Neural-network predictions for possibly hypothetical materials:

Calculations on the NaSbO3/PbSnxTi1−xO3 (x = 0.5) heterojunction, (001) orientation, at the in-plane lattice constant of KTaO3 with an ML model of a dielectric-dependent hybrid with spin–orbit coupling (remark: this method failed a lab check) yield an electron barrier from NaSbO3 into PbSn0.5Ti0.5O3 of 1.80 eV.

With ML-r2SCAN+rVV10, we obtain for the (11-26) surface plane of CsTbS2 (space group R-3m, #166) (remark: 4f levels left out) an ionisation energy of 4.41 eV.

With ML-r2SCAN meta-GGA, we obtain for a-GeZrOx (Ge:Zr = 62:38) (remark: a learned potential made the glass) a static dielectric constant ε_0 of 11.4.

With ML-r2SCAN+rVV10, we obtain for a-Mg-Si-B-O-N (cation ratio Mg:Si:B = 59:28:13, N/(N+O) = 0.73) (remark: a learned potential made the glass) a per-atom formation energy of -1.59 eV atom⁻¹.

With ML-r2SCAN+rVV10 with HSE06 band edges, we obtain for Pna21 BiInO3(010) on Pmc21 ScAlN2(010) [wurtzite (10-10)] a hole barrier from BiInO3 into ScAlN2 of -0.65 eV.

With ML-r2SCAN meta-GGA, we obtain for Cs2Cr9CuSe12 (space group P6/mmm) a bulk elastic modulus of 50.6 GPa.

Calculations on Y5V2Fe4Ru3 (space group P4/mmm, #123) with ML-r2SCAN meta-GGA yield a formation enthalpy of -0.14 eV atom⁻¹.

Calculations on Sr-terminated SrZrO3 (010) covered by Pb (111) with ML-r2SCAN+rVV10 with HSE06 band edges yield a Schottky barrier Φ_n of 2.18 eV.

With ML-r2SCAN+rVV10, we obtain for TiSi (001) covered by Sb (0001) (remark: this method failed a lab check) an interface separation energy of 0.98 J/m^2.

Calculations on the AlxGa1−xAs (x = 0.4375)/AlxGa1−xSb (x = 0.125) heterojunction, (110) orientation, at the in-plane lattice constant of GaAs with ML-HSE06 with spin–orbit coupling (remark: this method failed a lab check) yield an electron barrier from Al0.4375Ga0.5625As into Al0.125Ga0.875Sb of -0.33 eV.

With ML-r2SCAN with HSE06 band edges, we obtain for VPd2 on SiGe(001) (remark: this method failed a lab check) a Schottky barrier Φ_n of 0.75 eV.

With ML-r2SCAN+U, we obtain for Mg7Po8AsO32 (space group P-1, #2) a shear elastic modulus of 63 GPa.

With ML-r2SCAN meta-GGA, we obtain for Ag with Pb in solid solution (900 K) a ΔG_seg at grain boundaries of -0.27 eV.

Calculations on Mn4Pd5Au (space group P-6, #174) with ML-r2SCAN meta-GGA yield a formation enthalpy of -0.47 eV atom⁻¹.

With ML-r2SCAN with HSE06 band edges, we obtain for a substitutional Cl impurity at the S site in ordered BeSe0.25S0.75 (space group P-43m, #215) (growth conditions most conducive to defect formation) (remark: further charges may be stable) a formation energy (E_F = E_g/2) of 0.49 eV.

Calculations on SrSn5Te6 (space group C2/m, #12) with ML-r2SCAN+rVV10 (remark: without LO-TO splitting) yield a top zone-centre optical mode of 140 1/cm.

With ML-r2SCAN+rVV10, we obtain for Rh(111) on RuSi(110) (caesium chloride structure) (remark: this method failed a lab check) an interface separation energy of 4.65 J/m^2.

With ML-r2SCAN meta-GGA, we obtain for paired Te-on-In and In-on-Te antisites in CsCl-type InTe (charge: 0) a defect formation energy E_form of a closely spaced antisite pair of 1.21 eV.

Calculations on H at an interstitial site in ordered Sr0.75Ca0.25O (space group Pm-3m, #221) with an ML model of the study of a defect (r2SCAN, against HSE06's band edges) (remark: further charges may be stable) yield a formation energy of the defect with the Fermi level at mid-gap, under growth conditions that favour it of 1.10 eV.

Calculations on the β-AlxIn1−xGaO3 (x = 0.75)/β-AlxIn1−xGaO3 (x = 0.5) heterojunction, (001) orientation, at the in-plane lattice constant of β-In0.25Ga1.75O3 with an ML model of a dielectric-dependent hybrid with spin–orbit coupling (remark: this method failed a lab check) yield a hole barrier from β-Al0.75In0.25GaO3 into β-Al0.5In0.5GaO3 of -0.19 eV.

With ML-r2SCAN meta-GGA, we obtain for the (111) surface of VNi12Ge3 (space group Im-3m) a workfunction of 4.92 eV.

With ML-r2SCAN meta-GGA, we obtain for the (110) surface plane of Pb4Ti3VO12 (space group I4mm, #107) a surface energy per unit area of 0.91 J/m^2.

With ML-r2SCAN meta-GGA, we obtain for a dilute Si solute in Ru (space group P63/mmc) a solution enthalpy referenced to the pure solute element of -0.48 eV.

Calculations on a-Si0.69Ca0.31Ox with ML-r2SCAN+rVV10 (remark: a learned potential made the glass) yield a per-atom formation energy of -3.11 eV atom⁻¹.